Surrogate-model predictions

estimated r²SCAN+rVV10 predicts that Pm-3m SmRh(111) on P4/mmm TiAl(001) has a work of separation of 4.2 J/m². estimated r²SCAN+rVV10 predicts that hexagonal Pd₂Ge(10-10) on cubic Si(100) (remark: this method failed a lab check: work of separation) has a work of separation of 2.5 J/m². estimated r²SCAN+rVV10 predicts that hexagonal TaB₂(0001) on cubic Na₂S(111) (remark: this method failed a lab check: work of separation) has a work of separation of 0.7 J/m². estimated r²SCAN+rVV10 gives the Sr(001)/ZnTiO₃(0001) (ilmenite structure) interface (remark: this method failed a lab check: a work of adhesion's change between two substrates) a work of separation of 1.9 J/m².